crystal; space group; system; theory; remark; result
KNa2P3O9; P21/c; -; ML-r2SCAN meta-GGA; -; average electron effective mass 0.55 m0
HfZr2Zn15; C2/m; -; ML-r2SCAN meta-GGA; without LO-TO splitting; highest Γ-point phonon frequency 264 cm-1
Pr2PdTiO7; Imma; neutral Ti vacancy, Ti-rich; ML-r2SCAN meta-GGA; -; ΔEf 13.26 eV
TmNbTeO6; P-31c; -; ML-r2SCAN+U; -; mh* 1.17 m0
RuTaO4; P-421m; -; ML-DFT (PBEsol); -; bulk modulus K 259 GPa
SrPtGa2; Cmcm; (010) surface; ML-r2SCAN meta-GGA; -; workfunction 2.23 eV
PdAu2; Immm; -; ML-r2SCAN meta-GGA; -; bulk modulus K 167 GPa
Mn2Rh3Al; Cmmm; (011) surface plane; ML-RPBE; -; C adsorption energy (RPBE) 1.97 eV
Sb (antimony); R-3m; dilute Mo dopant; ML-r2SCAN+rVV10; -; dissolution energy from the elemental solute 2.26 eV
YNiRhGe2; I-4m2; -; ML-r2SCAN meta-GGA; -; shear modulus μ 58 GPa
Y2Se3 (yttrium(III) selenide); R-3m; vacancy-mediated Y self-diffusion, ion charge: 3, path: the easiest; ML-HSE06 on a learned potential's paths; -; migration energy ΔEm 1.28 eV
Mg8Sc7FeSe12O8; Pmc21; -; ML-r2SCAN meta-GGA; -; ion-clamped dielectric constant (r²SCAN) 6.54
Rb2CeTeO6; Fm-3m; -; ML-HSE06 hybrid DFT; -; estimated band gap 3.45 eV
InAsF6; P-1; -; ML-r2SCAN+U and HSE06; -; optical dielectric constant 2.47
NiPtCu6; P4/mmm; neutral Ni vacancy, Ni-rich; ML-r2SCAN meta-GGA; -; ΔEf 1.00 eV
In0.4375Al0.5625As0.5625Sb0.4375/In0.125Al0.75Ga0.125As0.5Sb0.5 on In0.75Al0.25As(001); -; -; ML-HSE06+SOC; this method failed a lab check; electron barrier from In0.4375Al0.5625As0.5625Sb0.4375 into In0.125Al0.75Ga0.125As0.5Sb0.5 0.25 eV